Estimated by a model fitted to DFT

ML-predicted HSE06 predicts that Ge occupying one Si site and the Na-on-Si substitution on neighbouring sites in α-quartz SiO2 (P3221) (remark: shallow levels aren't counted) has a +2/+1 charge-state transition energy above the VBM of 0.31 eV.
estimated HSE06 predicts that the nearest-neighbour configuration of P substituting for O and a single O vacancy in monoclinic HfO2 (P21/c) (remark: shallow levels aren't counted) has an energy of the 0/-1 transition above the valence band top of 4.59 eV.
surrogate HSE06 predicts that vanadium in an interstitial position paired with Na in an interstitial position in wurtzite GaN (remark: shallow levels aren't counted) has a (2+/3+) level relative to the valence band maximum of 1.62 eV.
ML-predicted HSE06 predicts that the S_Si-Sb_C complex in 4H-SiC (P63mc) (remark: shallow levels aren't counted) has a ε(+3/+2) above the valence band maximum of 1.04 eV.